Compound; Space group; System; Theory; Remark; Result
TiSiO₄; F4̄3m, no. 216; vacant oxygen site (Va_O), under the most favorable growth conditions for the defect; ML-r2SCAN with HSE06 band edges; further charges may be stable; defect formation energy E^f for a mid-gap Fermi level 1.80 eV
Ca₄Ta₂O₉; P3̄c1, no. 165; sodium interstitial (Naᵢ); an ML model of the study of a defect (r2SCAN, against HSE06's band edges, with one trapped carrier's self-interaction removed); further charges may be stable; formation energy of the defect with the Fermi level at mid-gap, under growth conditions that favour it -0.04 eV